{"compound": "Sc3GaS", "space_group": "Pnma", "system": "(201) surface", "method": "ML-r2SCAN+rVV10", "specific surface energy [J/m²]": 1.42}